Calculated results with some random noise added

Task: estimate the approximate HSE06 result for a nearest-neighbor pair of an extra, interstitial fluorine atom and niobium replacing a hafnium atom in baddeleyite-type HfO2 (remark: Nb_Hf–F_i can rearrange into a lower defect; F_i can rearrange into a lower defect).
Answer: binding energy evaluated at mid-gap 0.15 eV